Properties predicted by machine learning for known or invented materials:

ML-r2SCAN meta-GGA run on film of Be3Ir on a-SiO2 (remark: a learned potential made the glass; this method failed a lab check) finished: effective work function of the metal on the dielectric = 3.86 eV
ML-r2SCAN meta-GGA run on film of Au3Al on a-Al2O3, with 4.5 O/nm² at the interface (remark: a learned potential made the glass; this method failed a lab check) finished: effective work function of the metal on the dielectric = 5.34 eV
ML-r2SCAN meta-GGA run on film of Mg3Hf on a-SiO2 (remark: a learned potential made the glass; this method failed a lab check) finished: effective work function of the metal on the dielectric = 3.31 eV
ML-r2SCAN meta-GGA run on film of largely disordered SrZr on a-Al2O3, with 4.5 O/nm² at the interface (remark: a learned potential made the glass; this method failed a lab check) finished: effective work function of the metal on the dielectric = 3.09 eV
ML-r2SCAN meta-GGA run on Al3Hf on amorphous HfO2 (remark: a learned potential made the glass; this method failed a lab check) finished: effective work function of the metal on the dielectric = 3.50 eV
ML-r2SCAN meta-GGA run on film of Os3Y on a-ZrO2 (remark: a learned potential made the glass; this method failed a lab check) finished: effective work function of the metal on the dielectric = 3.75 eV
ML-r2SCAN meta-GGA run on film of Bi3Tc on a-SiO2 (remark: a learned potential made the glass; this method failed a lab check) finished: effective work function of the metal on the dielectric = 4.00 eV
ML-r2SCAN meta-GGA run on film of IrPt on a-Al2O3 (remark: a learned potential made the glass; this method failed a lab check) finished: effective work function of the metal on the dielectric = 5.26 eV
ML-r2SCAN meta-GGA run on film of Re3Y on a-ZrO2 (remark: a learned potential made the glass; this method failed a lab check) finished: effective work function of the metal on the dielectric = 3.61 eV
ML-r2SCAN meta-GGA run on film of Mg3Tl on a-HfO2 (remark: a learned potential made the glass; this method failed a lab check) finished: effective work function of the metal on the dielectric = 3.26 eV
ML-r2SCAN meta-GGA run on film of HfRu on a-SiO2 (remark: a learned potential made the glass; this method failed a lab check) finished: effective work function of the metal on the dielectric = 3.81 eV
ML-r2SCAN meta-GGA run on largely disordered Zn3Ir on amorphous HfO2 with 7 O/nm² between them (remark: a learned potential made the glass; this method failed a lab check) finished: effective work function of the metal on the dielectric = 4.81 eV
ML-r2SCAN meta-GGA run on film of TiAl on a-HfO2 (remark: a learned potential made the glass; this method failed a lab check) finished: effective work function of the metal on the dielectric = 3.63 eV
ML-r2SCAN meta-GGA run on film of Si3Sr on a-Al2O3 (remark: a learned potential made the glass; this method failed a lab check) finished: effective work function of the metal on the dielectric = 3.38 eV
ML-r2SCAN meta-GGA run on film of crystalline Ru3Hf on a-ZrO2, with 7 O/nm² at the interface (remark: a learned potential made the glass; this method failed a lab check) finished: effective work function of the metal on the dielectric = 4.47 eV
ML-r2SCAN meta-GGA run on film of largely disordered Zn3Ir on a-Al2O3, with 7 O/nm² at the interface (remark: a learned potential made the glass; this method failed a lab check) finished: effective work function of the metal on the dielectric = 5.06 eV